1. CsKGeSeS<sub>2</sub> (C2/m): ML-r2SCAN meta-GGA non-SOC r2SCAN band gap 2.34 eV
2. YbCr<sub>6</sub>As<sub>6</sub> (Amm2): ML-r2SCAN meta-GGA density of electronic states at ε<sub>F</sub> 0.406 per eV per atom
3. InP/In0.4375Ga0.5625As0.75P0.25 on Zn0.125Mg0.875Se(001): ML-HSE06 + spin-orbit coupling predicted band gap of InP 1.38 eV
4. Rb<sub>2</sub>KYbF<sub>6</sub> (P2<sub>1</sub>/c): ML-r²SCAN shifted to the HSE06 gap optical anisotropy Δn (589 nm) 0.0029